This document contains no calculations or measurements, only machine-learned estimates of what each named method would give. Some random noise has been added.

Using surrogate r2SCAN, we find that the film-substrate work of separation (including relaxation, with the impurity remaining on the surface where it is more stable) for the Tl(0001)/B-ended aluminium diboride-type TaB2(0001) boundary decorated with 0.86 ML of S (remark: not checked against measurements) is 0.3 J/m2.
With surrogate HSE06, the binding energy for Si (Fd-3m) with one Re atom in place of a host Si atom sitting right next to a vacant lattice site (remark: all defects neutral) is 2.4 eV.
Based on surrogate HSE06, the neutral-pair binding energy for SiGe, ordered as zinc blende (the real alloy is random) with substitutional Ta on the Si site sitting right next to S substituting for Si is estimated at 1.3 eV.
When SrO-ended cubic perovskite-type SrTiO3(001) coated with Co(0001), with O at 13.2 atoms per nm² at the boundary (remark: not checked against measurements) is treated with surrogate r2SCAN, the relaxed work of adhesion is 0.7 J/m².
Property: work of separation (relaxed, with the impurity staying on whichever surface gives the lower energy); system: an interface holding 1/2 ML of F between Cu(001) and TiO2-ended BaTiO3(001) (cubic perovskite structure) (remark: not checked against measurements); surrogate r2SCAN value: about 0.9 J/m².
Property: binding energy (energy released when two neutral defects form a neutral pair); system: a defect pair in bulk 2H-WS2 with the H interstitial next to one C atom in place of a host S atom; surrogate HSE06 value: 3.31 eV.
System: the Mo/Si(001) heterointerface hosting an extra Ta atom between lattice sites (remark: an idealized interface); functional: surrogate r2SCAN; segregation energy (dopant energy at the best interface site minus that inside the semiconductor): -2.7 eV.
The surrogate HSE06 value of the pair binding strength (energy by which the neutral pair lies below its separate neutral constituents) for interstitial Al and an interstitial Pd atom in adjacent positions in the AlAs lattice is about 0.7 eV.
Modelling an interstitial Co atom as a nearest neighbour of the S_i defect in silicon with surrogate HSE06, one finds that the complex binding energy (sum of the two neutral formation energies minus that of the neutral pair) is 1.54 eV.
Estimated segregation energy for P at a site normally held by Si at the junction of YSi and SiGe(001) (remark: an idealized interface) (surrogate r2SCAN): -2.1 eV.
Evaluating the interfacial work of separation (both surfaces relaxed, impurity retained by the one that binds it more strongly) for the Sb(0001)-on-RuB2(110) (ruthenium diboride structure) interface carrying 13.7 atoms/nm² of F (remark: not checked against measurements) with surrogate r2SCAN gives 0.11 J/m².
